Example 2.3. Co0.69Ag1.31FeGe has an ML-estimated microhardness of 360 HV.
The ML-estimated Vickers hardness H_V of TaScCd2Rh2, for what it's worth, is 7.1 gigapascals.